Task: estimate the ML-r2SCAN+rVV10 result for Ca$_6$As$_2$PCl$_3$ (C2/m).
Answer: hole effective mass m$_h$* 1.7 m₀

Task: estimate the ML-r2SCAN+rVV10 result for Ho$_7$CaI$_{12}$ (R$\bar{3}$).
Answer: hole effective mass m$_h$* 3.1 m₀

Task: estimate the ML-r2SCAN meta-GGA result for Zn$_2$TiF$_8$ (C2/m).
Answer: hole effective mass m$_h$* 3.1 m₀

Task: estimate the ML-r2SCAN meta-GGA result for ordered Ba$_{2.25}$Sr$_{0.75}$MoN$_4$ (P2$_1$).
Answer: hole effective mass m$_h$* 11 m₀

Q: What does ML-HSE06 with spin-orbit coupling where it matters, averaged at 300 K, over all directions give for ordered Al$_{0.25}$In$_{0.75}$CuSbSe (Pmma) (carriers: holes)?
A: The average hole effective mass (HSE06) is 0.32 m₀.

Q: What does ML-r2SCAN+rVV10 give for BaCeAlS$_4$ (P2$_1$/m)?
A: The hole effective mass m$_h$* is 19 m₀.

Task: estimate the ML-r2SCAN+rVV10 result for C$_{17}$H$_{12}$FClN$_2$O (P$\bar{1}$).
Answer: hole effective mass m$_h$* 9 m₀

Q: What does ML-r2SCAN+U+rVV10 give for LiVCl$_4$ (P$\bar{1}$)?
A: The hole effective mass m$_h$* is 8 m₀.